These calculated values have been blurred a little, so none is exact.

With exchange and correlation described by approximate DFT-r2SCAN, the lowest obtained energy ΔE_min at 3.61 Å defect spacing and charge +1, measured from the closest-pair configuration for a C-site vacancy adjacent to P at the Si position in 3C-SiC is about 0.65 eV.
The approximate DFT-HSE06 data give the metastable (0/-1) defect level below the bottom of the conduction band for a Zr-site vacancy adjacent to F at the O position in zircon (ZrSiO4) as about 4.99 eV.
Going by approximate DFT-HSE06, the Eb for neutral defects (> 0 is attractive) for Te at the P position adjacent to Te at the P position in GaP (remark: the host may rearrange around Te_P–Te_P(0)) should be about 0.50 eV.
The approximate r2SCAN+rVV10 with HSE06 band edges Schottky barrier to the valence band for Fd-3m ZrMo2(111) on P-3m1 Ge2Sb2Te5(0001) (remark: this method failed a lab check: a barrier's change between two metals on one substrate) is -0.30 eV.
The short answer is that the approximate DFT-HSE06 Eb for neutral defects (> 0 is attractive) for F in an interstitial position adjacent to P at the Si position in zinc-blende SiGe (ordered alloy) (remark: P_Si(+1) can rearrange into a lower defect; F_i can rearrange into a lower defect) is 1.55 eV.
Approximate DFT-HSE06 | Sb at the Si position adjacent to P at the Ge position in zinc-blende SiGe (F-43m, no. 216, ordered alloy) | Eb for neutral defects (> 0 is attractive) | 0.5 eV
Modelling Na as an interstitial at the interface of Si0.5Ge0.5 on Ge(001) (0.78×10¹⁴ per cm²) (remark: the alloy is an ordered stand-in) with approximate DFT-r2SCAN, one finds that the energy of segregation to the interface from within Si0.5Ge0.5 is about -0.07 eV.
For reference, the approximate r2SCAN+rVV10 with HSE06 band edges conduction band lineup (film measured from the substrate) for cubic BeS(110) on a cubic Mg2Sn(110) substrate is 0.86 eV.
[approximate HSE06 + spin-orbit coupling] The conduction band lineup (second layer measured from the first layer) for the Al0.75Ga0.25As–GaAs heterointerface grown on GaAs(001) is about -0.31 eV.
The conduction band lineup (second layer measured from the first layer) that approximate HSE06 + spin-orbit coupling assigns to the Al0.3125Ga0.6875As–In0.25Al0.75As0.6875P0.3125 heterointerface grown on Al0.3125Ga0.6875As(001) is about 0.02 eV.
Turning to orthorhombic Sb2Se3(101) on a tetragonal LaOCl(001) substrate, the approximate r2SCAN+rVV10 with HSE06 band edges valence band lineup (film measured from the substrate) amounts to about 1.53 eV.
Within approximate DFT-HSE06, the metastable (0/-1) defect level below the bottom of the conduction band for Cu in an interstitial position adjacent to S at the O position in α-quartz SiO2 (remark: the host may rearrange around S_O–Cu_i(-1)) comes to about 2.35 eV.
Modelling Li at the Zn position adjacent to In at the Zn position in ZnO (remark: a level of Li_Zn(0) may be missing; Li_Zn probably holds its hole too weakly here) with approximate DFT-HSE06, one finds that the Eb for neutral defects (> 0 is attractive) is 2.9 eV.
We consider Sb on a lattice site adjacent to S on a lattice site in Si, for which the approximate DFT-HSE06 (+1/0) defect level above the top of the valence band is 0.73 eV.
At the approximate DFT-HSE06 level, the Eb for neutral defects (> 0 is attractive) for an O-site vacancy adjacent to F at the O position in ferroelectric orthorhombic HfO2 is 0.5 eV.
With the approximate DFT-HSE06 functional, the Eb for F_{O}^{•} + V_{Hf}′′ -> (F_{O}–V_{Hf})′ (> 0 is attractive) for a Hf-site vacancy adjacent to F at the O position in tetragonal HfSiO4 (I41/amd, no. 141) works out to about 2.08 eV.
